Rough figures, taken from calculations and perturbed at random.

The approximate r²SCAN prediction for the segregation energy E_seg from the In0.5Ga0.5P interior of Cd replacing Al, Ga or In at the interface of In0.5Al0.5P grown on (001) In0.5Ga0.5P (1.55×10¹⁴ cm⁻²) is about -0.05 eV.
Using approximate r²SCAN, we find that the GB segregation energy at the energetically preferred site for Mo solute in hcp Co at 450 K is about -0.5 eV.
Using approximate r²SCAN, we find that the energy change on moving the impurity from bulk silicon to the interface for a substitutional C impurity (Ge or Si site) at the Si0.75Ge0.25-on-Si(001) interface (0.42×10¹⁴ cm⁻²) (remark: the alloy is an ordered stand-in) is 0.0 eV.
For N solute in Pt at 800 K, the approximate r²SCAN GB segregation energy at the energetically preferred site is about -0.78 eV.
